Estimated by a model fitted to DFT

At the ML-estimated HSE06 level, Be substituting for Mo paired with P at a S site in bulk 2H-MoS2 (remark: shallow levels aren't counted) shows a depth of the -1/-2 level below the CBM of 0.4 eV.